According to ML-DFT-r2SCAN, Sr10VSn2BrO16 (P21/c) has an incompressibility of 88 GPa. According to ML-DFT-r2SCAN, YPt2B2 (Fddd) has an incompressibility of 184 GPa. According to ML-DFT-r2SCAN, Hf3NbGe2 (Fmm2) has an incompressibility of 156 GPa. According to ML-DFT-r2SCAN, KGaO3 (Pn-3) has an incompressibility of 69 GPa.